ML estimates (not simulated directly):

ML-r²SCAN+rVV10 run on amorphous yttrium silicon barium oxynitride (Si/(Y+Si+Ba) = 0.33, Ba/(Y+Si+Ba) = 0.22, N/(N+O) = 0.08) (remark: a learned potential made the glass) finished: density = 4.55 g/cm³
ML-r²SCAN+rVV10 run on amorphous Ge₀.₃₈Te₀.₃₁Si₀.₂P₀.₁₁ (remark: a learned potential made the glass) finished: density = 4.68 g/cm³
ML-r²SCAN+rVV10 run on amorphous Mo48Ge41Hf11 oxide (remark: a learned potential made the glass) finished: density = 4.64 g/cm³
ML-r²SCAN+rVV10 run on amorphous In₀.₃₂Si₀.₂₅Sn₀.₂₃W₀.₂O₂.₀₄ (remark: a learned potential made the glass) finished: density = 5.61 g/cm³